Estimated by a model fitted to DFT

tin(110)/Ca2Pt3O8(0001) by ML-estimated r2SCAN+rVV10 (remark: this method failed a lab check: work of separation) => interfacial work of separation 1.14 J/m2
Pnma Ir3Si4(100) on Cmce LaOS(110) by ML-estimated r2SCAN+rVV10 (remark: this method failed a lab check: work of separation) => interfacial work of separation 2.21 J/m2
Sr4P2O(101)/rhodium trifluoride (01-12) by ML-estimated r2SCAN+rVV10 => interfacial work of separation 2.52 J/m2
La(111) on MoSi2(110) (molybdenum disilicide structure) by ML-estimated r2SCAN+rVV10 (remark: this method has passed no lab check, and failed one on pairs that react) => interfacial work of separation 2.71 J/m2
Pm-3m VTc(100) on Pnnm CuSe2(010) by ML-estimated r2SCAN+rVV10 => interfacial work of separation 3.8 J/m2
zinc(0001)/niobium phosphide (001) by ML-estimated r2SCAN+rVV10 => interfacial work of separation 3.15 J/m2
Zr3Ge(100)/cobalt disilicide (110) by ML-estimated r2SCAN+rVV10 => interfacial work of separation 4.21 J/m2
PrPt2(110)/platinum monogermanide (101) by ML-estimated r2SCAN+rVV10 => interfacial work of separation 2.92 J/m2